crystal  functional  mass density [g/cm3]
amorphous 87.2SiO2·10.3TiO2·2.6Y2O3  an ML model of a learned potential  2.35
amorphous 75.8SiO2·14.9Al2O3·9.3Y2O3  an ML model of a learned potential  2.76
amorphous As20Sb18Se22S40  an ML model of a learned potential  3.93
amorphous Ge40Se15Si6S39  an ML model of a learned potential  3.54
amorphous Ge26Te10S57Se7  an ML model of a learned potential  2.93
amorphous As42Mg34Al24 oxide  an ML model of a learned potential  3.37
amorphous 83.7SiO2·14La2O3·2.3Ta2O5  an ML model of a learned potential  3.44
amorphous Si95La5 oxynitride with 40% N  an ML model of a learned potential  2.87
amorphous 56.2GeO2·39.6SrO·4.2Sc2O3  an ML model of a learned potential  4.03
amorphous Y48Si32Ta20 oxynitride with 23% N  an ML model of a learned potential  5.25
amorphous Ge20Sb25Si3Te36Ga16  an ML model of a learned potential  5.43
amorphous 63.9Al2O3·36.1SiO2  an ML model of a learned potential  2.77
amorphous 68.7SiO2·22.7La2O3·8.6TiO2  an ML model of a learned potential  3.99
amorphous Si68Nb17Ti15 oxynitride with 33% N  an ML model of a learned potential  3.19
amorphous Al0.48Si0.36Sr0.16O0.992N0.405  an ML model of a learned potential  3.14
amorphous Ga6Ge16Si6Te25S47  an ML model of a learned potential  3.53
amorphous Sb17Te75Se8  an ML model of a learned potential  5.93
amorphous As6Ge11Te83  an ML model of a learned potential  5.53
amorphous Sb14Se86  an ML model of a learned potential  4.53
melt-quenched amorphous AlSrMgON (24 at.% Al, 15.7 at.% Sr, 9.3 at.% Mg, 30.6 at.% O and 20.4 at.% N)  an ML model of a learned potential  3.56
amorphous Al0.45Si0.43Ta0.12O1.223N0.408  an ML model of a learned potential  3.53
amorphous 63.2SrO·33.2SiO2·2.1Y2O3·1.6Al2O3  an ML model of a learned potential  3.94
amorphous Y0.53Si0.38Sc0.09O1.087N0.402  an ML model of a learned potential  4.28
amorphous Si55Y26Ta19 oxynitride with 23% N  an ML model of a learned potential  4.45